At the ML-r²SCAN with hybrid band edges level, GaN with an amorphous Ta0.5Tl0.5O1.71Mg0.19 overlayer (remark: a learned potential made the glass; this method failed a lab check) shows a conduction band offset Ec(Ta0.5Tl0.5O1.71Mg0.19) − Ec(GaN) of 1.02 eV.
At the ML-r²SCAN with hybrid band edges level, amorphous Al0.8Tm0.2O1.9 on In2AsP (remark: a learned potential made the glass; this method failed a lab check; 4f levels left out) shows a conduction band offset Ec(Al0.8Tm0.2O1.9) − Ec(In2AsP) of 3.32 eV.
At the ML-r²SCAN with hybrid band edges, after melting in r²SCAN level, Si with an amorphous Si0.4Ti0.6O2 overlayer (remark: this method failed a lab check) shows a conduction band offset Ec(Ti0.6Si0.4O2) − Ec(Si) of 0.71 eV.
At the ML-r²SCAN with hybrid band edges level, WS2 monolayer with an amorphous Al0.8Si0.2O1.6 overlayer (remark: a learned potential made the glass; this method failed a lab check) shows a conduction band offset Ec(Al0.8Si0.2O1.6) − Ec(WS2) of 1.89 eV.
According to ML-r²SCAN with hybrid band edges, 4H-SiC with an amorphous P0.8Y0.2O2.3 overlayer (remark: a learned potential made the glass; this method failed a lab check) has a conduction band offset Ec(P0.8Y0.2O2.3) − Ec(4H-SiC) of 4.23 eV.
According to ML-r²SCAN with hybrid band edges, amorphous Ti0.8Ge0.2O1.71N0.19 on GaN (remark: a learned potential made the glass; this method failed a lab check) has a conduction band offset Ec(Ti0.8Ge0.2O1.71N0.19) − Ec(GaN) of 0.72 eV.
At the ML-r²SCAN with hybrid band edges level, Ge with an amorphous Si0.7P0.3O1.84N0.2 overlayer (remark: a learned potential made the glass; this method failed a lab check) shows a conduction band offset Ec(Si0.7P0.3O1.84N0.2) − Ec(Ge) of 4.32 eV.
According to ML-r²SCAN with hybrid band edges, GaN with an amorphous LuN0.14O1.29 overlayer (remark: a learned potential made the glass; this method failed a lab check) has a conduction band offset Ec(Lu1O1.29N0.14) − Ec(GaN) of 1.20 eV.
At the ML-r²SCAN with hybrid band edges level, Si with an amorphous Ti0.8Be0.2O1.8 overlayer (remark: a learned potential made the glass; this method failed a lab check) shows a conduction band offset Ec(Ti0.8Be0.2O1.8) − Ec(Si) of 0.15 eV.
At the ML-r²SCAN with hybrid band edges level, GaN with an amorphous Al0.9P0.1O0.91N0.39 overlayer (remark: a learned potential made the glass; this method failed a lab check) shows a conduction band offset Ec(Al0.9P0.1O0.91N0.39) − Ec(GaN) of 2.32 eV.
At the ML-r²SCAN with hybrid band edges level, Ge with an amorphous Be0.6In0.4O1.03N0.11 overlayer (remark: a learned potential made the glass; this method failed a lab check) shows a conduction band offset Ec(Be0.6In0.4O1.03N0.11) − Ec(Ge) of 0.54 eV.
At the ML-r²SCAN with hybrid band edges level, MoS2 monolayer with an amorphous Ca2Tl2O5 overlayer (remark: a learned potential made the glass; this method failed a lab check) shows a conduction band offset Ec(Ca2Tl2O5) − Ec(MoS2) of 1.56 eV.
According to ML-r²SCAN with hybrid band edges, WS2 monolayer with an amorphous La0.9Nb0.1O1.6 overlayer (remark: a learned potential made the glass; this method failed a lab check) has a conduction band offset Ec(La0.9Nb0.1O1.6) − Ec(WS2) of 3.37 eV.
According to ML-r²SCAN with hybrid band edges, amorphous Sc0.6Nb0.4O1.16N0.5 on GaN (remark: a learned potential made the glass; this method failed a lab check) has a conduction band offset Ec(Sc0.6Nb0.4O1.16N0.5) − Ec(GaN) of 0.55 eV.
According to ML-r²SCAN with hybrid band edges, MoS2 monolayer with an amorphous La2O3 overlayer (remark: a learned potential made the glass; this method failed a lab check) has a conduction band offset Ec(La2O3) − Ec(MoS2) of 3.72 eV.
According to ML-r²SCAN with hybrid band edges, 4H-SiC with an amorphous Zr0.8Ho0.2O1.9 overlayer (remark: a learned potential made the glass; this method failed a lab check; 4f levels left out) has a conduction band offset Ec(Zr0.8Ho0.2O1.9) − Ec(4H-SiC) of 0.30 eV.
At the ML-r²SCAN with hybrid band edges level, GaN with an amorphous Dy2Si2O7 overlayer (remark: a learned potential made the glass; this method failed a lab check; 4f levels left out) shows a conduction band offset Ec(Dy2Si2O7) − Ec(GaN) of 2.78 eV.
At the ML-r²SCAN with hybrid band edges level, WSe2 monolayer with an amorphous Zr0.6La0.4O1.8 overlayer (remark: a learned potential made the glass; this method failed a lab check) shows a conduction band offset Ec(Zr0.6La0.4O1.8) − Ec(WSe2) of 2.26 eV.
At the ML-r²SCAN with hybrid band edges level, GaN with an amorphous Zr0.8Y0.2O1.16N0.5 overlayer (remark: a learned potential made the glass; this method failed a lab check) shows a conduction band offset Ec(Zr0.8Y0.2O1.16N0.5) − Ec(GaN) of 0.76 eV.
At the ML-r²SCAN with hybrid band edges level, amorphous In0.6Hf0.4O1.7 on Si (remark: a learned potential made the glass; this method failed a lab check) shows a conduction band offset Ec(In0.6Hf0.4O1.7) − Ec(Si) of -0.45 eV.
According to ML-r²SCAN with hybrid band edges, amorphous Ta0.9Sc0.1O2.4 on monolayer WSe2 (remark: a learned potential made the glass; this method failed a lab check) has a conduction band offset Ec(Ta0.9Sc0.1O2.4) − Ec(WSe2) of 0.35 eV.
At the ML-r²SCAN with hybrid band edges level, GaN with an amorphous Hf0.8Mg0.2O1.8 overlayer (remark: a learned potential made the glass; this method failed a lab check) shows a conduction band offset Ec(Hf0.8Mg0.2O1.8) − Ec(GaN) of 1.91 eV.
According to ML-r²SCAN with hybrid band edges, amorphous Sc0.8Ti0.2O1.6 on 4H-SiC (remark: a learned potential made the glass; this method failed a lab check) has a conduction band offset Ec(Sc0.8Ti0.2O1.6) − Ec(4H-SiC) of 0.18 eV.
At the ML-r²SCAN with hybrid band edges level, GaN with an amorphous In0.6Si0.4O1.46N0.16 overlayer (remark: a learned potential made the glass; this method failed a lab check) shows a conduction band offset Ec(In0.6Si0.4O1.46N0.16) − Ec(GaN) of -0.22 eV.